Estimated by a model fitted to DFT

Pmmn Cu3Al(021) on Cmcm ScGe(111) was studied in ML-estimated r2SCAN+rVV10, where its interface separation energy equals 2.29 J m⁻².

Within ML-estimated r2SCAN+rVV10, rhombohedral NiTiO3(0001) on trigonal CaMg2As2(0001) is found to have an interface separation energy of 1.61 J m⁻².

Within ML-estimated r2SCAN+rVV10, cubic YMg(111) on rhombohedral PdCoO2(0001) is found to have an interface separation energy of 5.07 J m⁻².

rhombohedral KNO3(11-20) on tetragonal CuGaSe2(101) was studied in ML-estimated r2SCAN+rVV10, where its interface separation energy equals 0.39 J m⁻².